KN₃O₃ (C2/m) was studied in ML-r²SCAN+rVV10, where its V/N equals 14.1 A^3/atom.
Within ML-r²SCAN+rVV10, InSb2Se3 (P-3m1) is found to have a V/N of 28.5 A^3/atom.
C₄₀H₁₆Cl₂N₈O₂ (C2) was studied in ML-r²SCAN+rVV10, where its V/N equals 10.7 A^3/atom.
Zr5Al13Sb2 (P4mm) was studied in ML-r2SCAN, where its V/N equals 17.9 A^3/atom.
Within ML-r2SCAN, Cr5Ga3Sn5Se18O8 (I41md) is found to have a V/N of 21.3 A^3/atom.
Mg2Pt5GeCu2 (P4/mbm) was studied in ML-r2SCAN, where its V/N equals 15.0 A^3/atom.
K₂Te₃Th (P2₁/c) was studied in ML-r2SCAN, where its V/N equals 39.9 A^3/atom.
GaSbO4 (Pmmn) was studied in ML-r²SCAN+rVV10, where its V/N equals 10.7 A^3/atom.
Within ML-r²SCAN+rVV10, LaAgSnAs (Cmcm) is found to have a V/N of 24.8 A^3/atom.
Within ML-r2SCAN, F₁₂Mg₃NiRb₂ (C2/m) is found to have a V/N of 14.1 A^3/atom.
Within ML-r2SCAN, Al₆Ba₄O₁₃ (P6₃mc) is found to have a V/N of 15.6 A^3/atom.
La₇O₄₀SrZr₈ (P2₁/c) was studied in ML-r²SCAN+rVV10, where its V/N equals 13.6 A^3/atom.
Er2BiTe (R-3m) was studied in ML-r2SCAN, where its V/N equals 29.7 A^3/atom.
Within ML-r²SCAN+rVV10, As₂I₈Sn (C2/m) is found to have a V/N of 40.0 A^3/atom.
Within ML-r²SCAN+rVV10, Y3Cu3P5Se (Cm) is found to have a V/N of 18.1 A^3/atom.
Within ML-r2SCAN, Li₃S₈VZn₄ (P-4) is found to have a V/N of 19.8 A^3/atom.